Estimates for ideal, clean interfaces

Calculations on Mo$_{3}$Te$_{4}$(10-11) [R-3]/Nb(110) [Im-3m] with estimated r2SCAN+rVV10 yield a work of separation of 2.2 J m-2.